Machine-learning estimates, not calculations

formula & functional & remark & work of separation [J/m²] \\
\hline
rhombohedral RbLaSe$_2$(0001) covered by CsCl-type PrCd(100) & estimated r²SCAN+rVV10 & this method failed a lab check: work of separation & 0.36 \\
monoclinic Cu$_2$SiS$_3$(010) covered by cubic CsBr(110) & estimated r²SCAN+rVV10 & - & 0.33 \\
Pm-3m NbO(100) on Cmce LaOS(201) & estimated r²SCAN+rVV10 & this method failed a lab check: work of separation & 2.3 \\
cubic KZnF$_3$(110) covered by orthorhombic ScGe$_2$(021) & estimated r²SCAN+rVV10 & this method failed a lab check: work of separation & 1.14 \\
tetragonal TaO$_2$(100) covered by cubic Fe$_3$O$_4$(111) & estimated r²SCAN+rVV10 & - & 1.72 \\
Nb(110)/WO$_2$(111) & estimated r²SCAN+rVV10 & this method has passed no lab check, and failed one on pairs that react & 3.11 \\
hexagonal WC(10$\bar{1}$1) covered by monoclinic Ta$_2$Te$_3$(20$\bar{1}$) & estimated r²SCAN+rVV10 & - & 1.34 \\
cubic AlAs(110) covered by cubic PtAl(110) & estimated r²SCAN+rVV10 & this method failed a lab check: work of separation & 1.84 \\
cubic Mo$_3$Si(110) covered by CsCl-type PrCd(100) & estimated r²SCAN+rVV10 & - & 3.44 \\
bcc Mo(110) covered by orthorhombic YSi(111) & estimated r²SCAN+rVV10 & - & 3.37 \\
monoclinic AlNbO$_4$(20$\bar{1}$) covered by tetragonal MoO$_2$(100) & estimated r²SCAN+rVV10 & this method failed a lab check: work of separation & 0.84 \\
hexagonal WSe$_2$(0001) covered by tetragonal Zr$_2$Ni(101) & estimated r²SCAN+rVV10 & this method failed a lab check: work of separation & 1.14 \\
cubic SrTiO$_3$(110) covered by CdSb-type ZnAs(010) & estimated r²SCAN+rVV10 & - & 0.73 \\
Mg(0001) on MoN(10−10) (δ-MoN structure) & estimated r²SCAN+rVV10 & this method has passed no lab check, and failed one on pairs that react & 1.98 \\
cubic Rb$_2$Te(111) covered by tetragonal CuAu(110) & estimated r²SCAN+rVV10 & this method failed a lab check: work of separation & 0.58 \\
tetragonal PaAs$_2$(001) covered by hexagonal NiSb(0001) & estimated r²SCAN+rVV10 & - & 2.26 \\
Fm-3m Pt(110) on Pm-3n Mo3Ge(100) & estimated r²SCAN+rVV10 & - & 5.52 \\
cubic CdSe(100) covered by cubic VH$_2$(110) & estimated r²SCAN+rVV10 & this method failed a lab check: work of separation & 1.01 \\
orthorhombic Zn$_2$SnO$_4$(001) [spinel (100)] covered by tetragonal CrO$_2$(110) & estimated r²SCAN+rVV10 & this method failed a lab check: work of separation & 1.74 \\
I-42d MgGeAs2(110) on Fd-3m Ge(100) & estimated r²SCAN+rVV10 & - & 1.08 \\
CsCl-type NdZn(100) covered by orthorhombic ZrGe$_2$(010) & estimated r²SCAN+rVV10 & - & 3.32 \\
NaCl-type ThGe(100) covered by hexagonal Zr$_3$Al$_3$C$_5$(0001) & estimated r²SCAN+rVV10 & - & 2.04 \\
orthorhombic ScAlN$_2$(100) [wurtzite (11-20)] covered by hexagonal K$_3$As(0001) & estimated r²SCAN+rVV10 & - & 0.8 \\
Os(0001)/corundum-structured Ga$_2$O$_3$(0001) & estimated r²SCAN+rVV10 & this method failed a lab check: a work of adhesion's change between two substrates & 1.36 \\